Estimated by a model fitted to DFT

[estimated HSE06] GaInO₄Zn (P2/m), complex formed by a F-on-O substitution and a Zr-on-In substitution (F_{O}–Zr_{In}), ordered alloy phase: complex binding energy (isolated defects minus complex) for F_{O}• + Zr_{In}• ⇌ (F_{O}-Zr_{In})•• = -0.25 eV